Rough figures, taken from calculations and perturbed at random

When S incorporated on the O sublattice neighboring an interstitial Cu atom in monoclinic HfO2 (P21/c, monoclinic) is calculated with approximate HSE06 (remark: a level of S_O–Cu_i may be missing), the complex binding energy (> 0 is attractive) for S(O) (q = 0) + Cu(i) (q = +1) → (S(O)–Cu(i)) (q = +1) is 0.45 eV.